Surrogate-model predictions

According to estimated r²SCAN+rVV10, tetragonal AlInP2 (100) [zincblende (110)] covered by body-centered cubic Nb (110) (remark: this method failed a lab check: work of separation) has a work of separation of 2.62 J/m².

According to estimated r²SCAN+rVV10, rhombohedral KYS2 (0001) covered by B35 CoSn (10-10) (remark: this method failed a lab check: work of separation) has a work of separation of 0.29 J/m².

At the estimated r²SCAN+rVV10 level, Pnnm Zr2Se(100) on R-3m Bi2GeTe4(0001) (remark: this method failed a lab check: work of separation) shows a work of separation of 1.28 J/m².

At the estimated r²SCAN+rVV10 level, Bi (0001) in contact with WSi2 (101) (remark: this method has passed no lab check, and failed one on pairs that react) shows a work of separation of 1 J/m².

At the estimated r²SCAN+rVV10 level, cubic AuZn (100) covered by cubic ScS (100) shows a work of separation of 1.64 J/m².

According to estimated r²SCAN+rVV10, tetragonal CuInSe2 (110) covered by cubic Co2MnGa (110) (remark: this method failed a lab check: work of separation) has a work of separation of 1.83 J/m².

According to estimated r²SCAN+rVV10, monoclinic HfSe3 (001) covered by kesterite-type Cu2ZnSnS4 (100) has a work of separation of 0.19 J/m².

At the estimated r²SCAN+rVV10 level, cubic TmAu (111) covered by hexagonal Ta2GaC (0001) shows a work of separation of 3.29 J/m².

According to estimated r²SCAN+rVV10, cubic ZnSe (100) covered by cubic NiMnSb (100) (remark: this method failed a lab check: work of separation) has a work of separation of 1.66 J/m².

According to estimated r²SCAN+rVV10, 3C-Ag (110) covered by hexagonal Re (10-11) has a work of separation of 3.04 J/m².

According to estimated r²SCAN+rVV10, Fm-3m ThP(100) on I41/amd Mo2N(100) has a work of separation of 2.39 J/m².

According to estimated r²SCAN+rVV10, Pt (111) in contact with Ta2C (0001) (remark: this method has passed no lab check, and failed one on pairs that react) has a work of separation of 6.23 J/m².

According to estimated r²SCAN+rVV10, hexagonal NbAu2 (10-11) covered by cubic HoTl (100) has a work of separation of 3.29 J/m².

According to estimated r²SCAN+rVV10, cubic PbSe (100) covered by B2 TmTl (100) (remark: this method failed a lab check: work of separation) has a work of separation of 1.87 J/m².

At the estimated r²SCAN+rVV10 level, hexagonal AgCoO2 (0001) covered by face-centered cubic Al (111) (remark: this method failed a lab check: work of separation) shows a work of separation of 2.29 J/m².

According to estimated r²SCAN+rVV10, cubic YIr2 (100) covered by tetragonal MoO2 (001) has a work of separation of 2.33 J/m².

According to estimated r²SCAN+rVV10, rock-salt NbN (100) covered by hexagonal La (0001) has a work of separation of 2.38 J/m².

At the estimated r²SCAN+rVV10 level, P4/nmm TmOI(001) on I-4 ZnIn2Se4(100) shows a work of separation of 0.14 J/m².

According to estimated r²SCAN+rVV10, Fm-3m Pb(100) on P4/mmm TaRu(101) has a work of separation of 2.25 J/m².

At the estimated r²SCAN+rVV10 level, Pnma PdGe(111) on Cmcm TaB(010) shows a work of separation of 3.84 J/m².

According to estimated r²SCAN+rVV10, tetragonal BiOI (001) covered by tetragonal Zr3Ge (100) (remark: this method failed a lab check: work of separation) has a work of separation of 1.01 J/m².

According to estimated r²SCAN+rVV10, bct In (101) covered by cubic SrHg (111) has a work of separation of 1.29 J/m².

According to estimated r²SCAN+rVV10, Al (111) in contact with Ca-terminated CaTiO3 (010) (remark: this method failed a lab check: a work of adhesion's change between two substrates) has a work of separation of 1.12 J/m².

According to estimated r²SCAN+rVV10, hexagonal InN (0001)A covered by rhombohedral CaSnF6 (01-12) has a work of separation of 1.09 J/m².

According to estimated r²SCAN+rVV10, tetragonal CoSn2 (110) covered by trigonal Ta2C (0001) has a work of separation of 3.63 J/m².

At the estimated r²SCAN+rVV10 level, tetragonal Ba4Sb2O (001) covered by hexagonal ScB2 (0001) (remark: this method failed a lab check: work of separation) shows a work of separation of 1.4 J/m².

At the estimated r²SCAN+rVV10 level, trigonal Te (10-10) covered by orthorhombic BaPd (010) (remark: this method failed a lab check: work of separation) shows a work of separation of 1.78 J/m².

At the estimated r²SCAN+rVV10 level, orthorhombic Ag3AsS4 (010) covered by orthorhombic AgCuS (100) shows a work of separation of 0.6 J/m².

According to estimated r²SCAN+rVV10, P4/mmm TiAl(001) on I4/mcm Co2B(101) has a work of separation of 5.29 J/m².

At the estimated r²SCAN+rVV10 level, trigonal Er2O2Se (01-11) covered by orthorhombic BiNbO4 (010) shows a work of separation of 0.43 J/m².

According to estimated r²SCAN+rVV10, trigonal SrZn2As2 (0001) covered by hexagonal VB2 (10-12) (remark: this method failed a lab check: work of separation) has a work of separation of 2.08 J/m².

According to estimated r²SCAN+rVV10, Fm-3m Ir2P(110) on Cmcm YGe(001) has a work of separation of 2.74 J/m².